Machine-learning estimates, not calculations

tungstenite (WS₂) (#194), Vac(S)–Re(W) by estimated HSE06 (remark: shallow levels aren't counted) => trap depth Ec − Et (0/1-) 0.47 eV
MgO (Fm-3m), Ca on Mg's site next to Ga on O's site by surrogate HSE06 (remark: shallow levels aren't counted) => trap depth Ec − Et (3+/1+) 4.11 eV
rutile SnO₂, Crᵢ–Cᵢ by ML-predicted HSE06 (remark: shallow levels aren't counted) => trap depth Ec − Et (7+/6+) 2.16 eV
α-Al2O3 (R-3c), Cl on O's site next to Te on O's site by estimated HSE06 (remark: shallow levels aren't counted) => trap depth Ec − Et (3+/2+) 6.69 eV